Surrogate-model predictions for real and hypothetical materials (not simulated directly).

With ML-DD-RSH-CAM, we obtain for Li substituting for Sr (Li$_{Sr}$) in α-strontium aluminate (remark: further charges may be stable) a (0/1-) acceptor level above the valence band of 2.46 eV. Calculations on a N self-interstitial (N$_{i}$) in Ba$_{2}$CrN$_{3}$ (space group P$\bar{1}$) with ML-HSE06 (remark: further charges may be stable) yield a (0/1-) acceptor level above the valence band of 1.17 eV. With ML-DD-RSH-CAM, we obtain for Ga on Sr's site in Sr6CrGa2N8 (space group Fddd) (remark: further charges may be stable) a (0/1-) acceptor level above the valence band of 1.94 eV. Calculations on a H self-interstitial (H$_{i}$) in C$_{3}$H$_{10}$NI (space group P2$_{1}$/m) with ML-r2SCAN with HSE06 band edges (remark: further charges may be stable) yield a (0/1-) acceptor level above the valence band of 3.29 eV. With ML-HSE06, we obtain for Pm substituting for Sn (Pm$_{Sn}$) in BaZnSnS$_{4}$ (space group Fdd2) (remark: further charges may be stable; 4f levels left out) a (0/1-) acceptor level above the valence band of 0.97 eV. Calculations on Ta substituting for Hf (Ta$_{Hf}$) in hafnium diselenide (space group P$\bar{3}$m1) with ML-HSE06 (remark: further charges may be stable) yield a (0/1-) acceptor level above the valence band of 1.11 eV. Calculations on Ga substituting for Ge (Ga$_{Ge}$) in Ge(SeO$_{3}$)$_{2}$ (space group P2$_{1}$/c) with ML-DD-RSH-CAM (remark: further charges may be stable) yield a (0/1-) acceptor level above the valence band of 1.88 eV. With ML-HSE06, we obtain for a N self-interstitial (N$_{i}$) in copper(I) selenocyanate (space group P6$_{3}$mc) (remark: further charges may be stable) a (0/1-) acceptor level above the valence band of 0.82 eV. Calculations on As on Se's site in La4N2Se3 (space group C2/c) with ML-r2SCAN+rVV10 with HSE06 band edges (remark: further charges may be stable) yield a (0/1-) acceptor level above the valence band of 0.95 eV. With ML-DD-RSH-CAM, we obtain for Zr substituting for Lu (Zr$_{Lu}$) in lutetium gallium garnet (space group Ia$\bar{3}$d) (remark: further charges may be stable) a (0/1-) acceptor level above the valence band of 6.73 eV. With ML-HSE06, we obtain for interstitial H in Cs7Li3Th14Sb21P7 (space group P-1) (remark: further charges may be stable) a (0/1-) acceptor level above the valence band of 0.54 eV. Calculations on P substituting for Se (P$_{Se}$) in Rb$_{2}$Se$_{3}$ (space group Pnma) with ML-r2SCAN+rVV10 with HSE06 band edges (remark: further charges may be stable) yield a (0/1-) acceptor level above the valence band of 1.40 eV.